Ga2Si4O11 (P1); ML-r2SCAN+rVV10 shifted to the HSE06 gap; Δn(λ → ∞): 0.0265
Mg4YbFr2O12 (I-4); ML-r2SCAN shifted to the HSE06 gap; Δn(λ → ∞): 0.061